Estimates, from a fitted model

For each compound: ML-estimated band-gap energy [eV]; ML-estimated heat of formation [eV/atom]; ML-estimated Debye temperature [kelvin]
K0.95S0.05ZnAs = 1.21, -0.57, 261
K2Sn(ScTe3)2 = 0.74, -1.07, 154
Ho1 O1 Rb1 Se1 = 3.54, -2.57, 249
Cd0.1Mg1.9SiO4 = 7.36, -3.14, 731
Ba0.2Sr0.8Y2NiO5 = 2.50, -3.10, 414
Fe2Se0.4S1.6O9 = 2.54, -1.52, 446
KHgTlSiTe4 = 1.16, -0.42, 122
Ba1 Hf3 La2 O10 = 5.13, -3.82, 431
Ba3 Cl1 O10 V3 = 3.03, -2.91, 299
V12GaAg5Ge3Se28 = 0.56, -0.69, 224
Cd1 S3 Sr2 = 3.12, -1.85, 272
Cu0.08Ag7.92GeTe6 (space group F-43m) = 0.51, -0.14, 143
Ga6 P1 = 0.94, -0.13, 288
ZnGeSb0.25As1.75 = 0.92, -0.20, 310
Cd1 Sb2 Sn1 = 0.09, -0.05, 197
Ge1 Mg1 O4 Sr1 = 5.40, -2.80, 451